Surrogate-model predictions

| Formula | Theory | Remark | Work of separation [J/m²] |
|---|---|---|---|
| cubic Co2MnSn(100) grown on cubic Cr(100) | ML-predicted r2SCAN+rVV10 | - | 4.77 |
| tetragonal MnPd(001) grown on hexagonal Ta4AlC3(0001) | ML-predicted r2SCAN+rVV10 | - | 4.59 |
| cubic LaCd(100) grown on orthorhombic CaTiO3(001) | ML-predicted r2SCAN+rVV10 | this method failed a lab check: work of separation | 1.73 |
| tetragonal HfO2(001) grown on orthorhombic Si2N2O(110) | ML-predicted r2SCAN+rVV10 | - | 2.79 |
| orthorhombic SrSn(111) grown on cubic V3Si(110) | ML-predicted r2SCAN+rVV10 | - | 2.26 |
| hexagonal Tm(0001) grown on tetragonal NbBO4(110) | ML-predicted r2SCAN+rVV10 | this method failed a lab check: work of separation | 3.21 |
| tetragonal Sn(100) grown on cubic NbN(100) | ML-predicted r2SCAN+rVV10 | - | 1.17 |
| orthorhombic Pd7Se4(100) grown on cubic Au(111) | ML-predicted r2SCAN+rVV10 | - | 1.88 |
| cubic CuS2(100) grown on hexagonal WC(10-11) | ML-predicted r2SCAN+rVV10 | - | 2.73 |
| hexagonal Sr(10-11) grown on cubic RuAl(100) | ML-predicted r2SCAN+rVV10 | - | 2.53 |
| hexagonal Ru(0001) grown on cubic TlBr(110) | ML-predicted r2SCAN+rVV10 | this method failed a lab check: work of separation | 1.05 |
| Pa-3 PdAs2(110) on F-43m ZnTe(110) | ML-predicted r2SCAN+rVV10 | this method failed a lab check: work of separation | 0.97 |
| orthorhombic Cr3C2(001) grown on tetragonal IrO2(110) | ML-predicted r2SCAN+rVV10 | - | 4.03 |
| cubic TiIr3(111) grown on tetragonal Gd2BiO2(001) | ML-predicted r2SCAN+rVV10 | - | 3.4 |
| cubic Al(111) grown on SiO2(100) (P41212) | ML-predicted r2SCAN+rVV10 | this method failed a lab check: work of separation | 2.04 |
| cubic Co(110) grown on cubic CsF(100) | ML-predicted r2SCAN+rVV10 | this method failed a lab check: work of separation | 0.42 |
| cubic ScPt(110) grown on tetragonal Mo2B(001) | ML-predicted r2SCAN+rVV10 | - | 3.66 |
| P63mc Ru7B3(0001) on Fm-3m PbF2(111) | ML-predicted r2SCAN+rVV10 | this method failed a lab check: work of separation | 1.23 |
| P4/mmm FePd(101) on I4/mmm Y2BiO2(001) | ML-predicted r2SCAN+rVV10 | - | 2.82 |
| cubic Fe(100) grown on tetragonal Ba2ZrO4(001) | ML-predicted r2SCAN+rVV10 | this method failed a lab check: work of separation | 0.66 |
| cubic Na2O(110) grown on cubic SrS(100) | ML-predicted r2SCAN+rVV10 | - | 0.55 |
| W2C(111) (ζ-Fe2N structure) with an Al(001) overlayer | ML-predicted r2SCAN+rVV10 | this method has passed no lab check, and failed one on pairs that react | 3.21 |
| cubic Al(100) grown on monoclinic MoO2(010) | ML-predicted r2SCAN+rVV10 | - | 2.46 |
| cubic Co2FeAl(110) grown on rhombohedral BaTiO3(11-20) | ML-predicted r2SCAN+rVV10 | this method failed a lab check: work of separation | 1.37 |